{"compound": "Fe2Pd3Al6", "space_group": "P-3m1", "system": "(0001) surface", "method": "ML-r²SCAN", "directionally averaged tensile surface stress [N/m]": 1.3}
{"compound": "SrAg2Si2", "space_group": "#139", "system": "(103)-oriented surface", "method": "ML-r²SCAN", "directionally averaged tensile surface stress [N/m]": 0.2}
{"compound": "Bi5Ag4Te10", "space_group": "#12", "system": "(20-1)-oriented surface", "method": "ML-r²SCAN", "directionally averaged tensile surface stress [N/m]": 0.3}
{"compound": "Bi2OSe2", "space_group": "#129", "system": "(100)-oriented surface", "method": "ML-r2SCAN+rVV10", "directionally averaged tensile surface stress [N/m]": 0.4}
{"compound": "LaRh", "space_group": "#63", "system": "(110)-oriented surface", "method": "ML-r²SCAN", "directionally averaged tensile surface stress [N/m]": 1.5}
{"compound": "SrAu6Zn", "space_group": "#123", "system": "(101)-oriented surface", "method": "ML-r²SCAN", "directionally averaged tensile surface stress [N/m]": 1.1}
{"compound": "BeCd2O3", "space_group": "#166", "system": "(10-11)-oriented surface", "method": "ML-r²SCAN", "directionally averaged tensile surface stress [N/m]": -0.2}
{"compound": "manganese monoantimonide", "space_group": "#225", "system": "(111)-oriented surface", "method": "ML-r2SCAN+rVV10", "directionally averaged tensile surface stress [N/m]": 0.2}
{"compound": "C3H12INaO8P2", "space_group": "#2", "system": "(010)-oriented surface", "method": "ML-r2SCAN+rVV10", "directionally averaged tensile surface stress [N/m]": 0.0}
{"compound": "Pu4Fe3B6", "space_group": "#12", "system": "(001)-oriented surface", "method": "ML-r²SCAN", "directionally averaged tensile surface stress [N/m]": 0.9}
{"compound": "magnesium metagermanate", "space_group": "#62", "system": "(120)-oriented surface", "method": "ML-r²SCAN", "directionally averaged tensile surface stress [N/m]": 0.1}
{"compound": "Be4ZrN4", "space_group": "#14", "system": "(10-1)-oriented surface", "method": "ML-r²SCAN", "directionally averaged tensile surface stress [N/m]": 1.3}
{"compound": "CuCoSiS4", "space_group": "#74", "system": "(121)-oriented surface", "method": "ML-r2SCAN+rVV10", "directionally averaged tensile surface stress [N/m]": 0.3}
{"compound": "BiSb3Te3S3", "space_group": "#8", "system": "(100)-oriented surface", "method": "ML-r²SCAN", "directionally averaged tensile surface stress [N/m]": 0.2}
{"compound": "TaCo2", "space_group": "#194", "system": "(10-10)-oriented surface", "method": "ML-r²SCAN", "directionally averaged tensile surface stress [N/m]": 2.4}
{"compound": "Dy2Bi6O13", "space_group": "#60", "system": "(010)-oriented surface", "method": "ML-r²SCAN", "directionally averaged tensile surface stress [N/m]": 0.4}